Q: What does ML-r2SCAN meta-GGA give for crystalline Ti3ScC4 on amorphous ZrO2 (remark: a learned potential made the glass)?
A: The work per unit area to separate the interface without relaxation is 4.31 J m⁻².

Task: estimate the ML-HSE06 + SOC result for an InP/Al₀.₁₂₅Ga₀.₈₇₅As₀.₁₈₇₅Sb₀.₈₁₂₅ heterostructure, strained to InP (110) (remark: this method failed a lab check).
Answer: VBM of InP relative to Al₀.₁₂₅Ga₀.₈₇₅As₀.₁₈₇₅Sb₀.₈₁₂₅ -1.11 eV